Surrogate-model predictions

Fm-3m Al(110) on C2/c LaNbO4(110); ML-estimated r²SCAN+rVV10 (remark: this method failed a lab check: work of separation); work of separation 0.82 J/m²
CrSi2-type tantalum digermanide (10$\bar{1}$0) deposited on trigonal titanium ditelluride (0001); ML-estimated r²SCAN+rVV10; work of separation 1.13 J/m²
B1 holmium monosulfide (100) deposited on orthorhombic PtGeSe(010); ML-estimated r²SCAN+rVV10 (remark: this method failed a lab check: work of separation); work of separation 1.42 J/m²
I4/mcm Mo2B(211) on Fm-3m PbS(100); ML-estimated r²SCAN+rVV10 (remark: this method failed a lab check: work of separation); work of separation 2.31 J/m²
full-Heusler Co$_2$FeAl(110) deposited on orthorhombic trinickel boride (010); ML-estimated r²SCAN+rVV10; work of separation 4.41 J/m²
orthorhombic YGe(010) deposited on chalcopyrite silver aluminum telluride (110); ML-estimated r²SCAN+rVV10 (remark: this method failed a lab check: work of separation); work of separation 1.2 J/m²
trigonal tellurium(10$\bar{1}$0) deposited on rhombohedral boron subphosphide (10$\bar{1}$1); ML-estimated r²SCAN+rVV10; work of separation 1.57 J/m²
tetragonal SrGa$_4$(112) deposited on rhombohedral AgScO$_2$(01$\bar{1}$2); ML-estimated r²SCAN+rVV10 (remark: this method failed a lab check: work of separation); work of separation 1.1 J/m²
cubic SrPd$_2$(110) deposited on tetragonal copper tungsten sulfide (001); ML-estimated r²SCAN+rVV10 (remark: this method failed a lab check: work of separation); work of separation 1.31 J/m²
antifluorite dirhodium phosphide (111) deposited on orthorhombic molybdenum digermanide (001); ML-estimated r²SCAN+rVV10; work of separation 2.94 J/m²
hexagonal close-packed osmium(0001) deposited on cubic TiRu(110); ML-estimated r²SCAN+rVV10; work of separation 5.53 J/m²
R32 Ni3Se2(10-11) on Fm-3m Co2MnSn(111); ML-estimated r²SCAN+rVV10; work of separation 2.58 J/m²
hexagonal ZrNi$_3$(0001) deposited on cubic LaMg$_2$(100); ML-estimated r²SCAN+rVV10; work of separation 2.66 J/m²
strontium(001) on top of Mo-terminated strontium molybdate(IV) (001) (cubic perovskite structure); ML-estimated r²SCAN+rVV10 (remark: this method has passed no lab check, and failed one on pairs that react); work of separation 1.63 J/m²
orthorhombic IrGe(011) deposited on hexagonal AuSn(10$\bar{1}$0); ML-estimated r²SCAN+rVV10; work of separation 2.14 J/m²
cubic Cu$_3$VS$_4$(110) deposited on cubic TiPtGe(110); ML-estimated r²SCAN+rVV10; work of separation 1.62 J/m²
cubic barium oxide (100) deposited on orthorhombic calcium hydride (011); ML-estimated r²SCAN+rVV10; work of separation 0.72 J/m²
tetragonal titanium aluminide (110) deposited on cubic zinc gallate (110); ML-estimated r²SCAN+rVV10 (remark: this method failed a lab check: work of separation); work of separation 1.93 J/m²
cubic tantalum nitride (100) deposited on orthorhombic Ba$_3$P$_4$(100); ML-estimated r²SCAN+rVV10 (remark: this method failed a lab check: work of separation); work of separation 1.19 J/m²
trigonal AgScSe$_2$(10$\bar{1}$2) deposited on tetragonal tin dioxide (101); ML-estimated r²SCAN+rVV10; work of separation 1.46 J/m²
rhombohedral PtTe(0001) deposited on orthorhombic lanthanum yttrium oxide (110); ML-estimated r²SCAN+rVV10 (remark: this method failed a lab check: work of separation); work of separation 0.5 J/m²
Pa-3 ZnSe2(100) on P-4m2 HgCdTe2(100) [zincblende (110)]; ML-estimated r²SCAN+rVV10; work of separation 0.41 J/m²
B2 thorium monotelluride (111) deposited on orthorhombic copper germanium telluride (121); ML-estimated r²SCAN+rVV10; work of separation 2.88 J/m²
α-Ti$_3$SiC$_2$(0001) deposited on cubic SiGe(110); ML-estimated r²SCAN+rVV10 (remark: this method failed a lab check: work of separation); work of separation 3.88 J/m²
face-centered cubic rhodium(110) deposited on cubic LaNi$_2$(100); ML-estimated r²SCAN+rVV10; work of separation 4.32 J/m²
lanthanum(111) on top of V-terminated vanadium diboride (0001) (aluminium diboride structure); ML-estimated r²SCAN+rVV10 (remark: this method has passed no lab check, and failed one on pairs that react); work of separation 3.08 J/m²
bct indium(110) deposited on cubic silver oxide (100); ML-estimated r²SCAN+rVV10 (remark: this method failed a lab check: work of separation); work of separation 1.97 J/m²
titanium nitride (001) on top of B-terminated yttrium diboride (0001) (aluminium diboride structure); ML-estimated r²SCAN+rVV10 (remark: this method has passed no lab check, and failed one on pairs that react); work of separation 3.31 J/m²
rhombohedral nickel subsulfide (10$\bar{1}$1) deposited on rhombohedral sodium lutetium sulfide (10$\bar{1}$4); ML-estimated r²SCAN+rVV10 (remark: this method failed a lab check: work of separation); work of separation 1.09 J/m²
rhombohedral LiPb(01$\bar{1}$2) deposited on brownmillerite dicalcium aluminate (010); ML-estimated r²SCAN+rVV10 (remark: this method failed a lab check: work of separation); work of separation 1.3 J/m²
orthorhombic platinum tetrafluoride (010) deposited on olivine-type beryllium aluminate (100); ML-estimated r²SCAN+rVV10; work of separation 1.73 J/m²
B2 TmTl(111) deposited on body-centered cubic tungsten(111); ML-estimated r²SCAN+rVV10; work of separation 3.14 J/m²